Rough figures, taken from calculations and perturbed at random

Crystal; Symmetry; Case; Theory; Remark; Result
cubic diamond (C); -; interstitial C atom directly beside a single N atom replacing C; approximate HSE06; -; energy gain upon N_C(0) + C_i(-1) → N_C–C_i(-1) 5.69 eV
alpha-Al2O3; R-3c; nearest-neighbour pair of substitutional C on the O site and one Cu atom in an interstitial position; approximate HSE06; "C_O–Cu_i(+7) may not be converged; the host may rearrange around C_O–Cu_i(+7); C_O(+4) may not be converged; a level of C_O–Cu_i may be missing"; energy gain upon C_O(+4) + Cu_i(+3) → C_O–Cu_i(+7) -1.36 eV
quartz-type GeO2; -; F on O's site next to Y on Ge's site; approximate HSE06; Y_Ge can rearrange into a lower defect; Fermi-level-dependent binding energy at the conduction band's bottom -0.15 eV
4H-SiC; P63mc; beryllium in place of one silicon atom paired with magnesium at a silicon site; approximate HSE06; -; pair binding energy at total charge -1 0.35 eV
monoclinic HfO2; P21/c; Ba in place of one Hf atom next to Ba at a Hf site; approximate HSE06; the host may rearrange around Ba_Hf(0); pair binding energy at total charge 0 1.84 eV
crystalline InGaZnO4, with Ga and Zn ordered in rows; -; single Li atom replacing Zn as a nearest neighbour of one Sn atom in place of a host In atom; approximate HSE06; -; complex binding energy, Li_Zn(-1) + Sn_In(+1) → Li_Zn–Sn_In(0) 0.37 eV
HfZrO4; Pc; complex of the V_Hf defect and interstitial H at nearest-neighbour separation, an ordered alloy; approximate HSE06; "the host may rearrange around v_Hf–H_i(0); the host may rearrange around v_Hf(-1); v_Hf can rearrange into a lower defect"; binding energy of the pair in charge state 0 1.36 eV
zinc-blende ZnSe; -; V_Zn defect next to substitutional Cl on the Se site; approximate HSE06; the host may rearrange around Cl_Se–v_Zn(+1); binding energy associated with Cl_Se(+1) + v_Zn(0) → Cl_Se–v_Zn(+1) 0.71 eV
β-Si3N4; -; Hf substituting for Si paired with a Si atom occupying a N site; approximate HSE06; -; binding energy (positive if they attract) (Hf_Si(0) + Si_N(0) → Hf_Si–Si_N(0)) 0.5 eV
rutile SnO2; -; single F atom replacing O next to a single Zn atom replacing Sn; approximate HSE06; -; complex binding energy, F_O(+1) + Zn_Sn(-2) → F_O–Zn_Sn(-1) 1.6 eV
silicon; -; N on Si's site next to interstitial C; approximate HSE06; -; binding energy (positive if they attract) (N_Si(-1) + C_i(0) → N_Si–C_i(-1)) 3.47 eV
α-quartz SiO2; -; single S atom replacing O and Ga occupying one Si site on neighbouring sites; approximate HSE06; "Ga_Si–S_O(+3) has rearranged away from the named sites; Ga_Si–S_O(+3) may not be converged; S_O(+2) may not be converged; the host may rearrange around S_O(+2)"; charge-conserving binding energy for Ga_Si(+1) + S_O(+2) → Ga_Si–S_O(+3) 4.8 eV